# Learned estimates of DFT results for real and hypothetical materials (not first-principles results)

amorphous Si20As10Sb11Te39S20
functional: an ML model of a learned potential
density: 4.06 g/cm³

Ni3MnSn4 (P-3m1), (01-11) surface
functional: ML-DFT-r2SCAN
work function: 4.35 eV

Sr3TmAl2InPd8 (No. 189)
functional: ML-DFT-r2SCAN
energy of formation: -0.79 eV/atom

CdPuF6 (No. 166), (0001) surface plane, from the bulk band edges
functional: ML-r2SCAN+U
ionization energy: 8.61 eV

PdUSe3 (No. 62), (101) surface plane
functional: ML-DFT-r2SCAN
work function: 5.19 eV

Y3CuSiS7 (No. 173)
functional: ML-DFT-r2SCAN
hole mass: 1.51 m_e

MnGaAlO4 (No. 63)
functional: ML-DFT-HSE06
estimated band gap: 2.79 eV

GaTi2MoN5 (No. 99)
functional: ML-DFT-r2SCAN
energy of formation: -0.97 eV/atom

CaAg2P2 (No. 139), (001) surface plane
functional: ML-DFT-r2SCAN
surface energy: 0.64 J/m2

CaLa2SnO6 (R-3), (10-14) surface
functional: ML-DFT-r2SCAN
surface energy: 1.05 J/m2

GaPSeS3 (No. 1)
functional: ML-DFT-r2SCAN
static permittivity: 8.2

amorphous Si65La35 oxide
functional: ML-DFT-r2SCAN
remark: a learned potential made the glass
formation energy: -3.22 eV/atom